At the ML-r2SCAN, quasi-harmonic to first order level, Cu4Co5Fe5Ge6 (R3m) shows a mean linear thermal expansion coefficient at 300 K from r2SCAN of 14.9 ppm/°C.

According to ML-DFT-r2SCAN, TaTmPb2O6 (R-3) has a static dielectric constant ε0 of 126.

According to ML-RPBE, the (100) surface of PtFe4 (I4/m) has a sulfur adsorption energy calculated with the RPBE functional of -2.05 eV.

According to ML-HSE06 + SOC, GaAs0.0625Sb0.9375/AlAs0.5625Sb0.4375 on InP(001) (remark: this method failed a lab check) has a ΔEc (AlAs0.5625Sb0.4375 relative to GaAs0.0625Sb0.9375) of -0.05 eV.

At the ML-r2SCAN with HSE06 band edges level, NbIr on a Ga2AsSb (110) substrate (remark: this method failed a lab check) shows an electron Schottky barrier of 0.08 eV.

According to ML-DFT-HSE06, interstitial H in B4C (R-3m) (remark: further charges may be stable) has a trap level Et − Ev (+1/0) of 2.29 eV.

According to ML-DFT-r2SCAN, amorphous Ge15Se47S38 (remark: a learned potential made the glass) has a static dielectric constant ε0 of 6.42.

According to ML-DFT-PBEsol, Ta3V2CrC (Fd-3m) has an E_form of -0.31 eV per atom.